Estimated by a model fitted to DFT

Within estimated r2SCAN+rVV10, Fd-3m ZrMo2(111) on Fm-3m Na2S(111) (remark: this method failed a lab check: work of separation) is found to have a work of separation of 1.05 J/m². Within estimated r2SCAN+rVV10, Ni3Si(100) grown on NaH(100) (remark: this method failed a lab check: work of separation) is found to have a work of separation of 1.47 J/m². Co2FeAl(111) grown on Mg2Sn(111) was studied in estimated r2SCAN+rVV10 (remark: this method failed a lab check: work of separation), where its work of separation equals 2.3 J/m². HfGe2(021) grown on SiGe(110) was studied in estimated r2SCAN+rVV10 (remark: this method failed a lab check: work of separation), where its work of separation equals 1.86 J/m².